Ni3CuGe4 [I-4] / ML-r²SCAN / formation energy -0.12 eV per atom
Sc2Se3 [Fddd], interstitial hydrogen / an ML model of the study of a defect (r²SCAN, against HSE06's band edges) (remark: further charges may be stable) / defect's formation energy in mid-gap, under the growth that favours it 1.41 eV
SrSnO3–Ba0.5Ca0.5Zr0.5Hf0.5O3 heterointerface grown on CaTiO3(001) / an ML model of a dielectric-dependent hybrid with spin–orbit coupling (remark: this method failed a lab check) / electron barrier from the first layer into the second 1.23 eV
Hf(0001) on GeO2(100) (rutile structure) / ML-r²SCAN+rVV10 with HSE06 band edges / electron barrier 0.17 eV
ErBi/α-Ga2O3 (0001) interface / ML-r²SCAN with HSE06 band edges (remark: this method failed a lab check; 4f levels left out) / electron barrier 0.21 eV
AlAs7 [P213], zinc substitutional on aluminum / ML-HSE06 (remark: further charges may be stable) / transition level above valence band (0/-1) 0.19 eV
As–Te–Se glass (68 at.% As, 27 at.% Te and 5 at.% Se) / an ML model of a learned potential / density 5.00 g/cm³
β-AlGaO3/β-Al0.25In0.5Ga1.25O3 on β-AlGaO3(−201) / an ML model of a dielectric-dependent hybrid with spin–orbit coupling (remark: this method failed a lab check) / hole barrier from the first layer into the second -0.65 eV
SrMg3Hg12Te16 [I-4m2], (114) surface / ML-r²SCAN / surface energy 0.21 J/m²
Si0.59Al0.32La0.09Ox glass / ML-r²SCAN (remark: a learned potential made the glass) / formation energy -3.05 eV/atom
BaCaGe [Pnma], (0 0 1) surface / ML-r²SCAN / surface energy 0.60 J/m²
orthorhombic MgSnN2, tin–magnesium anti-site defect pair, charge: 0 / ML-r²SCAN / energy to exchange two nearby atoms 1.34 eV
Cr3Mn9O16 [P-4m2] / ML-HSE06 / electronic permittivity 4.60
AlSiOx glass (Al:Si = 79:21) / ML-HSE06 (remark: a learned potential made the glass) / predicted gap with tail states 5.41 eV
Sr5Cu3 [I4/mcm], (1 1 2) surface / ML-r²SCAN / work function 2.45 eV
tantalum in rhodium at 650 K / ML-r²SCAN / free energy of segregation to grain boundaries -0.18 eV
FeRuP [Pnma], (001) surface / ML-r²SCAN / surface energy 1.88 J/m²
SnV2O6 [C2/m] / ML-PBEsol+U / static dielectric constant 26.0
B-Ca-O-N glass (cation ratio B:Ca = 74:26, N/(N+O) = 0.41) / ML-r²SCAN with HSE06's shift (remark: a learned potential made the glass; this method failed a lab check) / predicted Tauc gap 5.04 eV
SrHgPSe4 [Ama2] / ML-r²SCAN+rVV10 (remark: without LO-TO splitting) / highest zone-center phonon frequency 442 cm⁻¹
Au2PdAl [Fmmm] / ML-r²SCAN / shear modulus 33.4 GPa
Sr2Bi2O5 [P21/m], chlorine substitutional on oxygen / ML-HSE06 (remark: further charges may be stable) / transition level above valence band (+1/0) 2.76 eV
Cu3Ga3Te4Se2 [C2], chromium substitutional on copper / ML-HSE06 (remark: further charges may be stable) / transition level above valence band (+1/0) 0.37 eV
AgRhS2 [P21/c] / ML-r²SCAN / mean electron effective mass 0.47 electron masses